film of Ta2O5 (100) on K2Pt (111) by ML-r²SCAN+rVV10 (remark: this method failed a lab check) → work of separation 0.66 J m-2
trigonal MnRe3B12 in P-3m1 by ML-DFT (r2SCAN) → average linear thermal expansion coefficient at 300 K 4.4 10⁻⁶/K